# Learned estimates of DFT results for materials that may not exist (not calculations)

formula  symmetry  system  theory  remark  result
Sc2ZrTiP4  P2/m  -  ML-r²SCAN  -  estimated band gap 0.00 eV
YVO4  I41/amd  O vacancy  ML-HSE  further charges may be stable  charge-state transition level (+1/0) referenced to the VBM 3.66 eV
K6WP4  P63mc  -  ML-r2SCAN+rVV10  -  bulk modulus 23.7 GPa
Si7H8N2OTe2  P-1  -  ML-r2SCAN+rVV10  -  conduction-band effective mass 1.12 m_0
SnTiO4  P-1  V_O center  ML-r2SCAN with HSE06 band edges  further charges may be stable  charge-state transition level (+1/0) referenced to the VBM 3.15 eV
Sc(0001) deposited on LiCl(110) (rock salt structure)  -  -  ML-r2SCAN+rVV10  this method failed a lab check  interfacial cleavage energy 0.81 J m-2
Al(100) contact to 1L-MoSSe (S side down)  -  -  ML-r2SCAN+rVV10 with HSE06 band edges  this method failed a lab check  Schottky barrier to the conduction band 0.39 eV
CsAu3  R-3m  (0001) surface  ML-r2SCAN+rVV10  -  E_surf 0.34 J m-2
β-Al0.75In0.5Ga0.75O3–β-Al0.75Ga1.25O3 heterointerface, strained to β-Al0.75Ga1.25O3 (001)  -  -  an ML model of a dielectric-dependent hybrid + spin-orbit coupling  this method failed a lab check  CBO (second layer − the first layer) 0.70 eV
In2FeRh3  P-3m1  -  ML-r²SCAN  -  shear modulus 65 GPa
Al0.5Ga0.5As0.625Sb0.375–In0.3125Al0.6875As heterointerface, strained to InP (001)  -  -  ML-HSE06 + spin-orbit coupling  this method failed a lab check  CBO (second layer − the first layer) -0.10 eV
ScRu2Os2B3C2  P63/mmc  (10-10) surface  ML-r²SCAN  -  E_surf 2.54 J m-2
TlGe3  Pm-3m  -  ML-r²SCAN  without LO-TO splitting  maximum zone-center phonon frequency (no LO-TO splitting) 163 cm⁻¹
CSnO3  P21/m  -  ML-r2SCAN+rVV10  without LO-TO splitting  maximum zone-center phonon frequency (no LO-TO splitting) 1535 cm⁻¹
AgGaTe2(110)/Tl(10-11)  -  -  ML-r2SCAN+rVV10  this method failed a lab check  work of separation (WoS) 0.67 J m-2
CaSnP  Pnma  (101) surface plane  ML-r2SCAN+rVV10  -  E_vac − EF 3.52 eV
K2W2O7 (potassium ditungstate)  P21/c  -  ML-r2SCANh  without LO-TO splitting  maximum zone-center phonon frequency (no LO-TO splitting) 976 cm⁻¹
a-In0.72Al0.18Mg0.1O1.45  -  -  ML-r²SCAN  a learned potential made the glass  εs 14.4
Li2Ta  Pn-3m  V_Ta^0 center, Ta-rich limit  ML-r²SCAN  -  formation energy 1.25 eV
Na6Pb3P4S16  R3m  (10-11) surface plane  ML-r²SCAN  -  ionisation energy 5.29 eV
GaN–Cd0.125Zn0.875O heterointerface, strained to ZnO (0001)  -  -  ML-HSE06 + spin-orbit coupling  this method failed a lab check  CBO (second layer − the first layer) -0.63 eV
CuCoP2O7  P1  -  ML-r2SCAN+U  -  estimated band gap 1.12 eV
RbCoNpS3  Cmcm  -  ML-r²SCAN  -  conduction-band effective mass 2.41 m_0
Hf3Sc7Zr3S15  Cm  (100) surface plane  ML-r²SCAN  -  E_surf 0.69 J m-2